A fitted model's guesses for materials that may not exist (not calculations)

Task: estimate the ML-DFT (r2SCAN) result for GeO6SbTl (#163).
Answer: static relative permittivity 14